According to ML-r²SCAN+rVV10 shifted to the HSE06 gap, C₇H₁₇BrO₇Zr in P1̄ has a n at 589 nm of 1.66.

According to ML-r²SCAN shifted to the HSE06 gap, Cs₃CuO₃ in P1̄ has a n at 589 nm of 2.12.

At the ML-r²SCAN shifted to the HSE06 gap level, La₂SbO₅F in P2₁/c shows a n at 589 nm of 1.94.

At the ML-r²SCAN+rVV10 shifted to the HSE06 gap level, Mg₃Al₃As₈H₃Ru₂Pb₃ in P3m1 shows a n at 589 nm of 4.27.

According to ML-r²SCAN shifted to the HSE06 gap, Ba₃In₃N₅ in C2/c has a n at 589 nm of 2.84.

At the ML-r²SCAN shifted to the HSE06 gap level, La₅Mg₂AlV₄O₂₀ in P1̄ shows a n at 589 nm of 2.28.

At the ML-r²SCAN+rVV10 shifted to the HSE06 gap level, Ba₂SrGa₂N₄ in C2/m shows a n at 589 nm of 2.63.

At the ML-r²SCAN shifted to the HSE06 gap level, Lu₆CuIrO₁₀ in P4/mmm shows a n at 589 nm of 2.34.

According to ML-r²SCAN shifted to the HSE06 gap, Na₂LiIrCl₆ in R3 has a n at 589 nm of 1.83.

According to ML-r²SCAN shifted to the HSE06 gap, Cs₂Hf₃O₆(O₂) in P2₁/m has a n at 589 nm of 1.80.

At the ML-r²SCAN shifted to the HSE06 gap level, GaTiMo₃S₈ in R3m shows a n at 589 nm of 3.76.

At the ML-r²SCAN+rVV10 shifted to the HSE06 gap level, Si₁₁H₁₁N₃O in P1̄ shows a n at 589 nm of 2.30.

According to ML-r²SCAN shifted to the HSE06 gap + spin-orbit coupling, Ti₂Pd₂GaBi in I4̄2d has a n at 589 nm of 4.65.

At the ML-r²SCAN+U+rVV10 shifted to the HSE06 gap level, Rb₂MnGaBr₆ in P1̄ shows a n at 589 nm of 2.07.

At the ML-r²SCAN shifted to the HSE06 gap level, NaNiGeO₃(OH) in P2₁2₁2₁ shows a n at 589 nm of 1.79.

According to ML-r²SCAN+rVV10 shifted to the HSE06 gap, Rb3LiPa2Se6 in C2/m has a n at 589 nm of 2.23.

According to ML-r²SCAN+U shifted to the HSE06 gap, DyMn₃CrPb₃O₁₃ in I4₁22 has a n at 589 nm of 2.86.

According to ML-r²SCAN shifted to the HSE06 gap, CaTi(SeO4)3 in R3c has a n at 589 nm of 1.80.

According to ML-r²SCAN shifted to the HSE06 gap, Nb₉FeCu₂O₂₅ in Pbcm has a n at 589 nm of 2.65.

According to ML-r²SCAN shifted to the HSE06 gap, PbInTaO5 in C2/c has a n at 589 nm of 2.25.

According to ML-r²SCAN+rVV10 shifted to the HSE06 gap, Bi₃ScSe₆ in P2₁/m has a n at 589 nm of 4.72.

At the ML-r²SCAN shifted to the HSE06 gap level, Ba₂Na₃DyF₁₀ in R3 shows a n at 589 nm of 1.47.

At the ML-r²SCAN+rVV10 shifted to the HSE06 gap level, PbGa₃Te₄ in C2/m shows a n at 589 nm of 3.85.

At the ML-r²SCAN shifted to the HSE06 gap level, SrTeO4 in I41/a shows a n at 589 nm of 1.84.